These calculated values have been blurred a little, so none is exact.

The approximate HSE06 + SOC functional places the hole barrier from the first layer into the second for the AlAs/AlxGa1−xAs (x = 0.875) heterojunction, (001) orientation, at the in-plane lattice constant of Al0.875Ga0.125As at 0.08 eV.
Checked the approximate HSE06 + SOC hole barrier from the first layer into the second for the AlxGa1−xSb (x = 0.75)/InxGa1−xAs (x = 0.875) heterojunction, (001) orientation, at the in-plane lattice constant of Al0.6875Ga0.3125Sb and got about 0.1 eV.
Modelling the In0.0625Al0.5Ga0.4375As0.1875Sb0.8125/GaSb heterojunction, (001) orientation, at the in-plane lattice constant of InAs0.8125P0.1875 with approximate HSE06 + SOC, one finds that the hole barrier from the first layer into the second is about -0.46 eV.
With exchange and correlation described by approximate HSE06 + SOC, the hole barrier from the first layer into the second for the In0.9375Al0.0625As0.9375Sb0.0625/In0.6875Al0.1875Ga0.125As heterojunction, (110) orientation, at the in-plane lattice constant of InP is about 0.3 eV.
Within the approximate HSE06 + SOC approximation, the hole barrier from the first layer into the second for the InxGa1−xSb (x = 0.3125)/AlAs1−xSbx (x = 0.875) heterojunction, (001) orientation, at the in-plane lattice constant of AlSb takes the value 0.46 eV.
In this work, the hole barrier from the first layer into the second for Al0.4375Ga0.5625Sb/Zn0.9375Mg0.0625S0.125Te0.875 on GaSb(110) at the approximate HSE06 + SOC level is about 0.7 eV.
Approximate HSE06 + SOC hole barrier from the first layer into the second for InAs0.8125P0.1875/InAs on InAs(001): about 0.24 eV.
The approximate HSE06 + SOC hole barrier from the first layer into the second for the Si0.375Ge0.59375Sn0.03125/Ge heterojunction, (001) orientation, at the in-plane lattice constant of Ge is -0.37 eV.
At the approximate dielectric-dependent hybrid + SOC level, the hole barrier from the first layer into the second for the Ba0.5Ca0.5Zr0.5Hf0.5O3/KTaO3 heterojunction, (001) orientation, at the in-plane lattice constant of Ba0.5Ca0.5Zr0.5Hf0.5O3 is -0.47 eV.
Note on the GaAs1−xSbx (x = 0.5625)/InxGa1−xAs (x = 0.875) heterojunction, (001) orientation, at the in-plane lattice constant of InP: hole barrier from the first layer into the second with approximate HSE06 + SOC is 0.27 eV.
The hole barrier from the first layer into the second that approximate HSE06 + SOC assigns to the AlAs1−xSbx (x = 0.6875)/InAs heterojunction, (110) orientation, at the in-plane lattice constant of GaSb is about 0.12 eV.
For the Si1−xGex (x = 0.8125)/Ge1−xSnx (x = 0.03125) heterojunction, (001) orientation, at the in-plane lattice constant of Ge, the hole barrier from the first layer into the second at the approximate HSE06 + SOC level of theory is -0.15 eV.
This section concerns Al0.3125Ga0.6875As/In0.125Al0.625Ga0.25P on In0.3125Ga0.6875P(001), whose hole barrier from the first layer into the second in approximate HSE06 + SOC is about 0.55 eV.
For Zn0.25Cd0.75Se/Zn0.8125Mg0.1875S0.25Te0.75 on InP(001), approximate HSE06 + SOC gives the hole barrier from the first layer into the second as about -0.57 eV.
Property: hole barrier from the first layer into the second; system: BaHf0.5Sn0.5O3/BaZr0.5Sn0.5O3 on BaHf0.5Sn0.5O3(001); approximate dielectric-dependent hybrid + SOC value: about 0.00 eV.
According to approximate HSE06 + SOC, the hole barrier from the first layer into the second for the InxGa1−xSb (x = 0.5)/InxAl1−xSb (x = 0.4375) heterojunction, (001) orientation, at the in-plane lattice constant of In0.5Ga0.5Sb equals about 0.27 eV.
The approximate HSE06 + SOC functional places the hole barrier from the first layer into the second for the InAs1−xPx (x = 0.5625)/InxAl1−xAs (x = 0.375) heterojunction, (001) orientation, at the in-plane lattice constant of InP at about 0.1 eV.
